Estimates, from a fitted model

Columns: ML-estimated modulus of compression [gigapascals]; ML-estimated thermal conductivity λ [W/(m K)]; ML-estimated Debye θ [kelvin]
Zr5Cd2.6Ru0.4, 97 10.8 270
Si7Ir3, 198 17.7 430
MnCrO3, 200 5.8 610
Ho0.95Y0.05ScO3, 179 2.54 520
Sn0.6Pb0.4 [Fd-3m], 41.7 2.90 160
WTaSb, 168 12.6 270
CaMgGe2O6, 107 5.4 520
K4CoW3O12, 71 2.10 310
BaCr4Ge2, 66 3.15 310
Sn2GeS4, 21.6 1.08 210
RbAlIr, 32.1 13.3 150
Sr2NiZnS6 [R-3], 53 1.04 280
Fe0.7V1.3O3, 154 4.33 480
Ca0.909Sr0.101Sn1.01Fe0.01Se0.98O5, 64 2.66 350
platinum difluoride (PtF2), 106 9.1 220
Mg0.1Cd0.9Ga2S4 [Fd-3m], 67 2.60 290
Ce6Ho2Nb3V3O27, 119 2.01 390
Ba5Cl2MnO12Sr, 60 1.11 280
Cs3Ga2, 8.4 1.22 92
Cs2Mg(CO3)2, 39.6 1.66 270
Yb3Hf [Pm-3m], 26.9 8.2 140
Ti3N2, 224 22.6 660
Al6P [R-3m], 80 33.8 470
Ca6La2Mg3Ge6O24, 106 1.94 450
CaTl2, 36.9 22.8 160
P5N6, 82 36.4 590
GdNi2CP [Cmcm], 146 16.1 370
As0.4Sb0.6, 43.9 9.5 230
BeO4Tl2, 145 4.83 290
N0.7Ti0.3, 255 16.0 810
MgTaTiC, 142 32.7 440
PtNi2, 217 92 350